Estimates for ideal, clean interfaces

formula, theory, remark, ideal work of separation [J/m^2]
Fm-3m PbTe(100) grown on P63mc CdSe(11-20), ML-r2SCAN+rVV10, -, 0.29
I41md NbP(101) grown on Cmme Pb2OClF(001), ML-r2SCAN+rVV10, this method failed a lab check: work of separation, 1.2
V(110)/Ti-ended Ti3SiC2(0001), ML-r2SCAN+rVV10, "this method has passed no lab check, and failed one on pairs that react", 4.43
P6/mmm LaGa2(0001) grown on P4/nmm ZrS(001), ML-r2SCAN+rVV10, -, 1.55
Cmcm V2B3(010) grown on Fddd Ag2SO4(001), ML-r2SCAN+rVV10, this method failed a lab check: work of separation, 2.6
P63/mmc ScTe(10-10) grown on R-3m RbHoS2(0001), ML-r2SCAN+rVV10, this method failed a lab check: work of separation, 0.27
Amm2 KNbO3(010) grown on P-4m2 AlInP2(100) [zincblende (110)], ML-r2SCAN+rVV10, -, 1.48
P21/m ZrS3(001) on C2/c LuNbO4(010), ML-r2SCAN+rVV10, -, 0.31
P63/mmc Pt2Si3(0001) grown on I4/mmm Ba2ZnN2(110), ML-r2SCAN+rVV10, this method failed a lab check: work of separation, 2.03
R-3m RbLuS2(10-14) grown on Fddd Ag2SO4(011), ML-r2SCAN+rVV10, -, 0.95
C2221 Y3TaO7(110) grown on Pmn21 Cu2CdGeS4(010), ML-r2SCAN+rVV10, -, 1.02
I4/mcm Zr2Ni(211) grown on Im-3m W(110), ML-r2SCAN+rVV10, -, 5